Estimated by a model fitted to DFT

Formula	Functional	Remark	W_sep [J/m²]
Co₂FeAl(111) (Fm3̄m) on PbF₂(111) (Fm3̄m)	ML-r²SCAN+rVV10	this method failed a lab check: work of separation	1.32
SrMg(110) (Pm3̄m) on PbS(110) (Fm3̄m)	ML-r²SCAN+rVV10	this method failed a lab check: work of separation	1.3
NbGe₂(101̄1) (P6₂22) on BiVO₄(010) (C2/c)	ML-r²SCAN+rVV10	this method failed a lab check: work of separation	1.09
Fm-3m Co(111) on Im-3m Na(100)	ML-r²SCAN+rVV10	-	1.35
RuAl(100) (Pm3̄m) on YSF(101̄0) (P6₃/mmc)	ML-r²SCAN+rVV10	this method failed a lab check: work of separation	1.64
Cmcm TiSi2(001) on P4132 Ta3Al2C(100)	ML-r²SCAN+rVV10	-	3.45
Fm-3m Pt(100) on Pm-3m ScRh3(110)	ML-r²SCAN+rVV10	-	4.74
RbI(100) (Fm3̄m) on Cu₂ZnSiTe₄(001) (I4̄2m)	ML-r²SCAN+rVV10	-	0.27
I4/mmm MoSi2(001) on P63/mmc Ti3Al(10-10)	ML-r²SCAN+rVV10	-	4.23
Dy(0001) (P6₃/mmc) on Cu₂SnTe₃(101) (Imm2)	ML-r²SCAN+rVV10	-	2.06
In₄Te₃(010) (Pnnm) on GaSb(110) (F4̄3m)	ML-r²SCAN+rVV10	-	0.47
ZrTe₅(010) (Cmcm) on PtAl(111) (P2₁3)	ML-r²SCAN+rVV10	-	1.11
TaO₂(100) (P4₂/mnm) on Mg₂Sn(111) (Fm3̄m)	ML-r²SCAN+rVV10	this method failed a lab check: work of separation	1.01
NbAs(103) (I4₁md) on ScAl₃(110) (Pm3̄m)	ML-r²SCAN+rVV10	-	2.19
Nb₅Se₄(100) (I4/m) on SrAs(101̄0) (P6̄2m)	ML-r²SCAN+rVV10	this method failed a lab check: work of separation	0.82
Ta(110) on SrMoO4(001) (scheelite structure)	ML-r²SCAN+rVV10	this method failed a lab check: a work of adhesion's change between two substrates	1.77
RbErS₂(101̄4) (R3̄m) on WSe₂(0001) (P6₃/mmc)	ML-r²SCAN+rVV10	-	0.33
ZnTiO₃(0001) (R3̄) on MoS₂(0001) (R3m)	ML-r²SCAN+rVV10	-	0.62
I-42d CuBSe2(110) on Fd-3m Y2Ti2O7(110)	ML-r²SCAN+rVV10	-	0.36
film of Cu₃Au(111) on Ta-terminated Ta₂B(001) (CuAl2 type)	ML-r²SCAN+rVV10	this method has passed no lab check, and failed one on pairs that react	3.99
HoMg(100) (Pm3̄m) on Ta₃N₅(110) (Cmcm)	ML-r²SCAN+rVV10	this method failed a lab check: work of separation	3.09
Cu₃Ge(001) (Pmmn) on SrMoO₄(101) (I4₁/a)	ML-r²SCAN+rVV10	this method failed a lab check: work of separation	0.52
YGe₃(010) (Cmcm) on NbIr₃(100) (Pm3̄m)	ML-r²SCAN+rVV10	-	5.05
TiSi₂(010) (Cmcm) on CaAg(111) (Cmcm)	ML-r²SCAN+rVV10	-	1.88